Estimates, from a fitted model

For each compound: ML-estimated band gap [electron volts]; ML-estimated characteristic Debye temperature [kelvins]; ML-estimated thermal conductivity [W/mK]; ML-estimated static dielectric constant
Sr2Ni0.9Zn0.1TeO6 (C2/m): 3.89, 388, 2.62, 14
NaGaSe<sub>2</sub>: 2.93, 207, 1.62, 12
AgFe(SO<sub>4</sub>)<sub>2</sub>: 2.16, 377, 2.43, 9
Sn<sub>3</sub>Bi<sub>4</sub>O<sub>12</sub>: 3.15, 347, 2.50, 29
AgMgSBr: 2.92, 206, 0.74, 12
ordered Cs<sub>0.5</sub>Rb<sub>0.5</sub>SbSe<sub>4</sub>: 1.74, 145, 0.53, 14
Cs<sub>2</sub>Pd<sub>0.25</sub>Mn<sub>0.75</sub>I<sub>6</sub>: 1.27, 99.4, 0.501, 7.8
TbCsO3 (C2/m): 3.71, 233, 1.66, 13
Mg<sub>0.85</sub>Ca<sub>0.15</sub>Br<sub>2</sub>: 6.07, 191, 1.39, 7.0
K2Pt(IO3)6: 2.41, 221, 1.08, 10
K<sub>6</sub>HgSe<sub>4</sub>: 2.12, 168, 0.94, 8.0
YbI<sub>2.85</sub>Cl<sub>0.15</sub>: 2.60, 109, 0.75, 7.5
Tl<sub>4</sub>Sb<sub>2</sub>S<sub>5</sub>: 1.72, 134, 0.57, 44
Ge0.2Sn0.8PbS2 (Pnma): 1.33, 188, 0.488, 46
Ga<sub>0.5</sub>In<sub>0.5</sub>S: 1.84, 243, 1.78, 25
AsPRu<sub>0.2</sub>Si<sub>0.8</sub>: 0.94, 452, 5.1, 18
ZnRu<sub>2</sub>(SbO<sub>5</sub>)<sub>2</sub> (P2<sub>1</sub>/c, No. 14): 1.37, 482, 5.1, 14
Sr<sub>3</sub>Sc<sub>2</sub>Cu<sub>2</sub>Se<sub>2</sub>O<sub>5</sub>: 2.83, 337, 2.17, 18
NaLa3O5 (P212121): 4.98, 371, 1.75, 25
BeGeP<sub>2</sub>: 1.83, 554, 56, 11
Ba<sub>3</sub>Bi<sub>2</sub>SeO<sub>9</sub>: 2.58, 270, 1.02, 25
Y2Mn2Se2S3: 1.70, 247, 2.23, 16
Sb<sub>1.9</sub>As<sub>0.1</sub>S<sub>3</sub>: 1.71, 211, 1.01, 77
Re<sub>0.96</sub>Os<sub>0.04</sub>AsOCl<sub>8</sub>: 1.91, 142, 0.92, 5.1
K3Sb2I9: 2.00, 119, 0.337, 15
NiSe<sub>0.53</sub>S<sub>1.47</sub>: 0.33, 371, 4.12, 13
Ba<sub>1.724</sub>F<sub>0.06</sub>H<sub>2.387</sub>Cl: 3.34, 246, 1.81, 10
Cs<sub>4</sub>CdI<sub>6</sub>: 4.22, 95.7, 0.368, 6.1
NdCr<sub>0.97</sub>In<sub>0.03</sub>O<sub>3</sub>: 3.10, 524, 4.41, 21
CsYbZnTe<sub>3</sub>: 1.44, 133, 0.75, 11
Bi<sub>3</sub>AsS<sub>5</sub>Br<sub>2</sub>: 1.60, 170, 0.59, 47
BaB<sub>4</sub>S<sub>6.79</sub>Se<sub>0.21</sub>: 3.13, 298, 1.75, 9